Neural-network predictions for real and hypothetical materials (not first-principles results).

Q: What does ML-r2SCAN+rVV10 give for the (01-11) surface of Zr17TaAg2Bi3Sb4 [P3m1]?
A: The work function is 3.73 eV.

Q: What does ML-r2SCAN+rVV10 give for Zn2Cd8Te5S5 [I-4m2] (at 300 K)?
A: The isotopically pure lattice thermal conductivity is 3.16 W/(m K).

Task: estimate the ML-HSE result for Ge₃₆Si₇As₁₁Se₃₅S₁₁ glass (at.%) (remark: a learned potential made the glass).
Answer: estimated band gap excluding tail states 1.91 eV

Q: What does ML-r²SCAN give for a film of crystalline Ru₃Pt on HfO₂, interfacial oxygen 2 nm⁻² (remark: a learned potential made the glass; this method failed a lab check)?
A: The Φm,eff is 5.01 eV.

Task: estimate the ML model of the study of adsorption in HSE06+D4 (starting from r2SCAN's structures) result for the B4 Sc3 (001) surface [Immm].
Answer: E_ads of CO (HSE06+D4) -3.42 eV

Q: What does ML-r²SCAN give for Ga2 In3 Os6 Pd4 U3 [P-3m1]?
A: The estimated Eg is 0.00 eV.

Task: estimate the ML-r2SCAN+rVV10 result for F1 H4 N1 O4 S1 Sn1 [P2₁/c].
Answer: effective mass of a hole (m*h) 3.9 m_0

Q: What does ML-r²SCAN give for the (100) surface of Fe5Rh2C [I4/mcm]?
A: The adsorption energy E_ads of O at the r2SCAN level is -0.84 eV.

Task: estimate the ML model of a learned potential result for Ge₂₆Si₁₂Te₃₀Se₃₂ glass (at.%).
Answer: mass density 4.42 g/cc

Task: estimate the ML-r²SCAN result for Co1 Fe14 Ge4 In1 [I4/mcm].
Answer: formation energy 0.00 eV per atom

Task: estimate the ML-HSE06 + spin-orbit coupling result for InP/In0.25Ga0.75As on In0.9375Ga0.0625P(001) (remark: this method failed a lab check).
Answer: hole barrier from the first layer into the second layer -0.50 eV

Q: What does ML-HSE06 with spin-orbit coupling where it matters, averaged at 300 K, over all directions give for Cd1 Mg1 Se1 Te1 [Cc] (carriers: holes)?
A: The ⟨mh*⟩ (HSE06) is 0.71 m_0.

Q: What does ML-r2SCAN+rVV10 give for scheelite-structured BaWO₄(101) with a CoAl(110) overlayer (remark: this method failed a lab check)?
A: The work of interfacial separation per unit area is 0.52 J/m².

Q: What does ML-r²SCAN give for B2 Ba4 Cu1 Na1 O10 [I-42m]?
A: The static k value is 13.8.

Q: What does ML-r2SCAN+rVV10 give for amorphous P11Te80Se9 (remark: a learned potential made the glass)?
A: The mass density is 5.40 g/cc.

Task: estimate the ML-r²SCAN result for (SiO₂)₀.₆₈₄(Li₂O)₀.₁₉₁(Al₂O₃)₀.₁₂₅ glass (remark: a learned potential made the glass).
Answer: dielectric constant κ (static) 5.71

Q: What does ML-r²SCAN give for Ba(OH)₂·H₂O [Pmc2₁] (remark: without LO-TO splitting)?
A: The highest Γ-point phonon frequency is 3775 cm-1.

Task: estimate the ML-r²SCAN result for the Ag_Cu + Cu_Ag antisite pair in Ag1 Ca2 Cu2 [C2/c] (charge: 0).
Answer: total energy change on exchanging the positions of two nearby atoms 0.09 eV

Q: What does ML-RPBE give for the (0001) surface of Be2BiN [R-3m]?
A: The DFT-RPBE OH adsorption energy is -0.50 eV.

Task: estimate the ML-r2SCAN+rVV10 with HSE06 band edges result for Ir(001) on PbWO4(101) (scheelite structure).
Answer: electron barrier height 2.37 eV

Q: What does ML-r2SCAN with hybrid band edges give for a Zn₀.₆Dy₀.₄O₀.₈₇N₀.₂₂ gate dielectric on In₂AsP (remark: a learned potential made the glass; this method failed a lab check; 4f levels left out)?
A: The electron barrier from the semiconductor into the insulator is 1.34 eV.

Q: What does an ML model of a dielectric-dependent hybrid + spin-orbit coupling give for β-In0.25Ga1.75O3/β-Al1.25In0.5Ga0.25O3 on β-Al0.5In0.25Ga1.25O3(−201) (remark: this method failed a lab check)?
A: The electron barrier from the first layer into the second layer is 0.68 eV.

Task: estimate the ML-r2SCAN+U result for O7 Sr1 Ti2 V1 [Cmcm].
Answer: G-modulus 56 GPa

Q: What does ML-r2SCAN+rVV10 give for amorphous Si37Al34La24B5 oxynitride with 42% N (remark: a learned potential made the glass)?
A: The mass density is 3.98 g/cc.